Estimates for ideal, clean interfaces

P-6m2 ZrTe(11-20) on P4/mbm RbAlF4(100)
functional: surrogate r²SCAN+rVV10
remark: this method failed a lab check: work of separation
separation work: 0.8 J/m²

MoSi2 (101)/Nb (110) interface
functional: surrogate r²SCAN+rVV10
remark: this method has passed no lab check, and failed one on pairs that react
ideal work of separation (W_sep): 4.2 J/m²

Sr3SnO (100) (Pm-3m) on top of MgSiN2 (010) (Pna21)
functional: surrogate r²SCAN+rVV10
remark: this method failed a lab check: work of separation
separation work: 1.92 J/m²

Al-terminated LiAlO2 (101)/Sr (111) interface
functional: surrogate r²SCAN+rVV10
remark: this method failed a lab check: a work of adhesion's change between two substrates
ideal work of separation (W_sep): 1.65 J/m²

SrSi6N8 (010) (Imm2) on top of 4H SiC (10-10)
functional: surrogate r²SCAN+rVV10
separation work: 2.56 J/m²

Hf2Si (101) (I4/mcm) on top of Ir3Si (001) (I4/mcm)
functional: surrogate r²SCAN+rVV10
separation work: 5.35 J/m²

Cmmm Nb5B6(010) on Fd-3m TiW(100) [bcc (100)]
functional: surrogate r²SCAN+rVV10
separation work: 6.44 J/m²

Ni3Si (100) (Pm-3m) on top of BaS3 (001) (P-421m)
functional: surrogate r²SCAN+rVV10
remark: this method failed a lab check: work of separation
separation work: 3.5 J/m²

TaNi2 (110) (I4/mmm) on top of ScB2 (10-11) (P6/mmm)
functional: surrogate r²SCAN+rVV10
separation work: 3.99 J/m²

Na (110) (Im-3m) on top of BeSe (110) (F-43m)
functional: surrogate r²SCAN+rVV10
remark: this method failed a lab check: work of separation
separation work: 0.5 J/m²

BaMoO3 (110) (Pm-3m) on top of SrTiN2 (001) (P4/nmm)
functional: surrogate r²SCAN+rVV10
remark: this method failed a lab check: work of separation
separation work: 0.82 J/m²

LaMg (100) (Pm-3m) on top of GdScO3 (100) (Pnma)
functional: surrogate r²SCAN+rVV10
remark: this method failed a lab check: work of separation
separation work: 1.53 J/m²

AuZn (110) (Pm-3m) on top of TiSe (10-10) (P63/mmc)
functional: surrogate r²SCAN+rVV10
separation work: 1 J/m²

YH2 (110) (Fm-3m) on top of NdMg2 (100) (Fd-3m)
functional: surrogate r²SCAN+rVV10
separation work: 1.59 J/m²

Cmcm CaSO4(100) on I4/mcm KN3(100)
functional: surrogate r²SCAN+rVV10
separation work: 0.77 J/m²

Ba3SiO5 (110) (I4/mcm) on top of TlF (100) (Pbcm)
functional: surrogate r²SCAN+rVV10
separation work: 0.61 J/m²

LaRu2 (100) (Fd-3m) on top of La4Ti3O12 (10-14) (R-3)
functional: surrogate r²SCAN+rVV10
remark: this method failed a lab check: work of separation
separation work: 1.91 J/m²

NdCd (110) (Pm-3m) on top of ThP (100) (Fm-3m)
functional: surrogate r²SCAN+rVV10
separation work: 1.53 J/m²

LuPd (111) (Pm-3m) on top of AlAs (111)B (F-43m)
functional: surrogate r²SCAN+rVV10
remark: this method failed a lab check: work of separation
separation work: 2.44 J/m²

MgAg (110) (Pm-3m) on top of Pt (110) (Fm-3m)
functional: surrogate r²SCAN+rVV10
separation work: 3.74 J/m²

CuAl2 (101) (I4/mcm) on top of TiAl (101) (P4/mmm)
functional: surrogate r²SCAN+rVV10
separation work: 2.92 J/m²

ZrSi2 (021) (Cmcm) on top of SrIn2P2 (10-10) (P63/mmc)
functional: surrogate r²SCAN+rVV10
remark: this method failed a lab check: work of separation
separation work: 0.78 J/m²

CdF2 (111)/Co (0001) interface
functional: surrogate r²SCAN+rVV10
remark: this method failed a lab check: a work of adhesion's change between two substrates
ideal work of separation (W_sep): 0.85 J/m²

Cr(110) on Ga2O3(100) (β-gallia structure)
functional: surrogate r²SCAN+rVV10
remark: this method failed a lab check: a work of adhesion's change between two substrates
ideal work of separation (W_sep): 1.43 J/m²